formula, symmetry, case, theory, defect formation energy [eV]
Mo2WCaS4, P-1, "neutral W monovacancy, W-rich", ML-r2SCAN, 1.85
SrHfO3 (strontium hafnate), I4/mcm, "neutral O monovacancy, O-rich", ML-r2SCAN, 7.15